These calculated values have been blurred a little, so none is exact

Q: What does approximate HSE06 give for a complex of substitutional strontium on the hafnium sublattice and a Sr_Hf substitution in polar orthorhombic HfO2?
A: The energy gain upon Sr_Hf(-2) + Sr_Hf(0) → Sr_Hf–Sr_Hf(-2) is 0.54 eV.